Estimated by a model fitted to DFT

ML-HSE06 gives Nb on Hf's site next to interstitial Ni in HfO2 (Pca21) (remark: shallow levels aren't counted) an E(3+/2+) - E_VBM of 2.23 eV. ML-estimated HSE06 predicts that a vacancy–Mg defect pair (V_{Sc}–Mg_{Sc}) in cubic Sc2O3 (remark: shallow levels aren't counted) has an acceptor ionization energy (0/-) of 1.48 eV. ML-HSE06 gives a Zr–Cu defect pair (Zr_{Ga}–Cu_{Ga}) in CuAu-type In0.5Ga0.5As (chemically ordered alloy) a pair binding energy for neutral defects (positive if bound) of 0.9 eV. estimated HSE06 predicts that a Pd–P defect pair (Pd_{Si}–P_{Si}) in diamond cubic Si (Fd-3m, no. 227) has a pair binding energy for P_{Si} (q = +1) + Pd_{Si} (q = -1) + e⁻ -> (P_{Si}-Pd_{Si}) (q = -1) (positive if bound) of 0.98 eV. ML-predicted HSE06 gives a Si–Be defect pair (Si_{Ge}–Be_{Ge}) in alpha-quartz GeO2 (P3121, no. 152) (remark: shallow levels aren't counted) an E(-/2-) - E_VBM of 2.91 eV. surrogate HSE06 gives La_{i} migration in zircon-type ZrSiO4 (I41/amd, no. 141) (q = +3) a migration barrier of 1.61 eV. ML-HSE06 predicts that a K–C defect pair (K_{i}–C_{Al}) in corundum (Al2O3) has a pair binding energy for C_{Al} (q = -3) + K_{i} (q = +1) -> (C_{Al}-K_{i}) (q = -2) (positive if bound) of 2.5 eV. ML-HSE06 gives a Cd–C defect pair (Cd_{Zr}–C_{O}) in monoclinic ZrO2 a pair binding energy for neutral defects (positive if bound) of 5.49 eV.